Surrogate-model predictions

At the ML-predicted r²SCAN+rVV10 level, P21/c BaO2H2(001) on C2/c BiO2(111) shows an interfacial work of separation of 1.35 J/m2.

According to ML-predicted r²SCAN+rVV10, the Dy(0001)/PrMg(110) interface has an interfacial work of separation of 1.97 J/m2.

At the ML-predicted r²SCAN+rVV10 level, the LaB$_6$(111)/Ba$_2$ZrO$_4$(001) interface (remark: this method failed a lab check: work of separation) shows an interfacial work of separation of 0.79 J/m2.

At the ML-predicted r²SCAN+rVV10 level, Pm-3m CuAu3(110) on F-43m NbFeSb(110) (remark: this method failed a lab check: work of separation) shows an interfacial work of separation of 2.84 J/m2.

According to ML-predicted r²SCAN+rVV10, the CuTe(001)/ZrN(100) interface has an interfacial work of separation of 1.34 J/m2.

According to ML-predicted r²SCAN+rVV10, the PtSi(011)/MnS(100) interface (remark: this method failed a lab check: work of separation) has an interfacial work of separation of 1.14 J/m2.

According to ML-predicted r²SCAN+rVV10, P63/mmc AuSn(10-10) on I4/mmm In(101) has an interfacial work of separation of 1.11 J/m2.

According to ML-predicted r²SCAN+rVV10, the AlB$_2$(10-12)/Cu$_2$CdSiTe$_4$(110) interface (remark: this method failed a lab check: work of separation) has an interfacial work of separation of 1.08 J/m2.

At the ML-predicted r²SCAN+rVV10 level, the Rh$_2$P(110)/CdZnTe$_2$(100) [zincblende (110)] interface (remark: this method failed a lab check: work of separation) shows an interfacial work of separation of 1.31 J/m2.

According to ML-predicted r²SCAN+rVV10, the CoGa(110)/YB$_4$(100) interface has an interfacial work of separation of 2.47 J/m2.

At the ML-predicted r²SCAN+rVV10 level, the S-terminated Ti$_2$SC(0001)–Cu$_3$Au(111) interface (remark: this method has passed no lab check, and failed one on pairs that react) shows an interfacial work of separation of 1.51 J/m2.

At the ML-predicted r²SCAN+rVV10 level, the PtS(112)/SrMg$_2$Sb$_2$(0001) interface shows an interfacial work of separation of 2.07 J/m2.

According to ML-predicted r²SCAN+rVV10, the Mo$_2$GaC(0001)/Nb(111) interface has an interfacial work of separation of 4.76 J/m2.

According to ML-predicted r²SCAN+rVV10, the Ru(10-10)/ScSe(100) interface has an interfacial work of separation of 2.66 J/m2.

According to ML-predicted r²SCAN+rVV10, the MgAu(110)/RuSi(100) interface (remark: this method failed a lab check: work of separation) has an interfacial work of separation of 2.52 J/m2.

At the ML-predicted r²SCAN+rVV10 level, Fm-3m Au(100) on I41/amd Sn(101) shows an interfacial work of separation of 1.92 J/m2.